Estimated by a model fitted to DFT

Formula & Theory & Remark & Work of separation [J/m²] \\
\hline
ScSi (001) (Cmcm)/SrZnF$_{4}$ (001) (I4$_{1}$/a) stack & ML-predicted r2SCAN+rVV10 & this method failed a lab check: work of separation & 1.4 \\
P63/mmc Os(0001) on Pm-3m LaPb3(100) & ML-predicted r2SCAN+rVV10 & - & 2.8 \\